Ge(111) [Fd-3m]/ZnO(10-10) [P63mc] heterostructure / ML-r2SCAN+rVV10 with HSE06 band edges / valence-band edge of the film above that of the substrate 2.49 eV